Predictions of a model fitted to DFT for materials that may not exist

trigonal NaGa<sub>2</sub>Ti<sub>2</sub>N<sub>5</sub> [P3m1, #156]; ML-DFT-r2SCAN; volume 11.0 Å³ per atom
orthorhombic ordered K<sub>0.5</sub>Na<sub>0.5</sub>InSi<sub>0.5</sub>Ge<sub>0.5</sub>O<sub>4</sub> [Immm, #71]; ML-r2SCANh; volume 12.7 Å³ per atom